a-Si11As30Se59 (at.%) | ML-r2SCAN meta-GGA (remark: a learned potential made the glass) | DC dielectric constant: 9
a-In38Te48Se14 (at.%) | ML-r2SCAN meta-GGA (remark: a learned potential made the glass) | DC dielectric constant: 20
amorphous Ta60Nb32Zr8 oxide | ML-r2SCAN meta-GGA (remark: a learned potential made the glass) | DC dielectric constant: 21
a-SnO2–Ga2O3–ZnO (69.8 mol% SnO2, 18.3 mol% Ga2O3, 11.8 mol% ZnO) | ML-r2SCAN meta-GGA (remark: a learned potential made the glass) | DC dielectric constant: 14
a-SiO2–Al2O3–La2O3 (80.2 mol% SiO2, 13.8 mol% Al2O3, 6 mol% La2O3) | ML-r2SCAN meta-GGA (remark: a learned potential made the glass) | DC dielectric constant: 6.2
amorphous Si88Al12 oxynitride with 50% N | ML-r2SCAN meta-GGA (remark: a learned potential made the glass) | DC dielectric constant: 6.7
a-B0.62W0.38O1.53N0.36 | ML-r2SCAN meta-GGA (remark: a learned potential made the glass) | DC dielectric constant: 7.5
amorphous W48Si43Ta9 oxide | ML-r2SCAN meta-GGA (remark: a learned potential made the glass) | DC dielectric constant: 7.3
a-Si0.61Al0.39O0.98N0.55 | ML-r2SCAN meta-GGA (remark: a learned potential made the glass) | DC dielectric constant: 7.2
a-HfO2–ZrO2–Ta2O5–Lu2O3 (46.7 mol% HfO2, 33.5 mol% ZrO2, 16.2 mol% Ta2O5, 3.6 mol% Lu2O3) | ML-r2SCAN meta-GGA (remark: a learned potential made the glass) | DC dielectric constant: 20
amorphous Sb93O7 at 2.232 g/cm³ | ML-r2SCAN meta-GGA (remark: a learned potential made the glass) | DC dielectric constant: 28
amorphous As16Ge9Se75 | ML-r2SCAN meta-GGA (remark: a learned potential made the glass) | DC dielectric constant: 9